Machine-learning estimates, not calculations

Calculations on Pm-3m ThRh3(100) on Fm-3m NiO(100) with surrogate r2SCAN+rVV10 (remark: this method failed a lab check: work of separation) yield a work per unit area to separate the interface into two free surfaces of 2.23 J m⁻².

With surrogate r2SCAN+rVV10, we obtain for HgPo (100) (Fm-3m)/K$_2$HgO$_2$ (001) (I4/mmm) (remark: this method failed a lab check: work of separation) a work per unit area to separate the interface into two free surfaces of 0.45 J m⁻².

Calculations on CrN (100) (Fm-3m)/ScF$_3$ (110) (Pm-3m) with surrogate r2SCAN+rVV10 yield a work per unit area to separate the interface into two free surfaces of 0.96 J m⁻².

Calculations on P63mc Ru7B3(10-10) on P63/mmc Ti3Al(10-10) with surrogate r2SCAN+rVV10 yield a work per unit area to separate the interface into two free surfaces of 5.84 J m⁻².

With surrogate r2SCAN+rVV10, we obtain for RbDyS$_2$ (10-14) (R-3m)/CdS (10-10) (P6$_3$mc) a work per unit area to separate the interface into two free surfaces of 0.61 J m⁻².

Calculations on Fm-3m YH2(110) on R3c BiAlO3(11-20) with surrogate r2SCAN+rVV10 (remark: this method failed a lab check: work of separation) yield a work per unit area to separate the interface into two free surfaces of 2.77 J m⁻².

With surrogate r2SCAN+rVV10, we obtain for Ti$_5$Se$_4$ (100) (I4/m)/PbS (110) (Fm-3m) (remark: this method failed a lab check: work of separation) a work per unit area to separate the interface into two free surfaces of 0.46 J m⁻².

Calculations on a film of Be (0001) on N-terminated Ti$_3$AlN (111) with surrogate r2SCAN+rVV10 (remark: this method has passed no lab check, and failed one on pairs that react) yield a reversible work per unit area to separate the interface into two free surfaces of 3.23 J m⁻².

Calculations on SrPd$_5$ (10-10) (P6/mmm)/Ti$_3$O (0001) (P-31c) with surrogate r2SCAN+rVV10 yield a work per unit area to separate the interface into two free surfaces of 5.12 J m⁻².

With surrogate r2SCAN+rVV10, we obtain for Rh (111) (Fm-3m)/CrO$_2$ (110) (P4$_2$/mnm) a work per unit area to separate the interface into two free surfaces of 1.96 J m⁻².

With surrogate r2SCAN+rVV10, we obtain for LaMg$_3$ (100) (Fm-3m)/LiGa (100) (Fd-3m) a work per unit area to separate the interface into two free surfaces of 1.66 J m⁻².

Calculations on Mg (0001) (P6$_3$/mmc)/TiO$_2$ (101) (P4$_2$/mnm) with surrogate r2SCAN+rVV10 (remark: this method failed a lab check: work of separation) yield a work per unit area to separate the interface into two free surfaces of 1.45 J m⁻².

Calculations on CoPt (001) (P4/mmm)/SnF$_4$ (001) (I4/mmm) with surrogate r2SCAN+rVV10 (remark: this method failed a lab check: work of separation) yield a work per unit area to separate the interface into two free surfaces of 1.03 J m⁻².

Calculations on LuIr$_2$ (111) (Fd-3m)/Nb$_5$Se$_4$ (110) (I4/m) with surrogate r2SCAN+rVV10 yield a work per unit area to separate the interface into two free surfaces of 2.45 J m⁻².

Calculations on NdZn (111) (Pm-3m)/ThIr$_5$ (0001) (P6/mmm) with surrogate r2SCAN+rVV10 yield a work per unit area to separate the interface into two free surfaces of 4.68 J m⁻².

Calculations on TiSi$_2$ (001) (Fddd)/BaTe$_3$ (101) (P-42$_1$m) with surrogate r2SCAN+rVV10 (remark: this method failed a lab check: work of separation) yield a work per unit area to separate the interface into two free surfaces of 1.3 J m⁻².